# Estimates from a network trained on simulations for materials that may not exist

A neutral vacancy on the S sublattice (V$_\text{S}$) in Pm$_{6}$CdS$_{5}$ [P4/mmm] (S-rich) was studied in ML-r²SCAN, where its defect formation energy equals 4.87 eV.
Within ML-r²SCAN, a neutral vacancy on the W sublattice (V$_\text{W}$) in Ba$_{3}$W$_{2}$O$_{9}$ [R-3m] (W-rich) is found to have a defect formation energy of 12.64 eV.
A neutral vacancy on the Yb sublattice (V$_\text{Yb}$) in LiYb$_{2}$InGe$_{2}$ [Pnma] (Yb-rich) was studied in ML-r²SCAN, where its defect formation energy equals 2.36 eV.
A neutral vacancy on the Sr sublattice (V$_\text{Sr}$) in Sr$_{2}$Ti$_{2}$ZnNi [P2$_{1}$/m] (Sr-rich) was studied in ML-r²SCAN, where its defect formation energy equals 1.64 eV.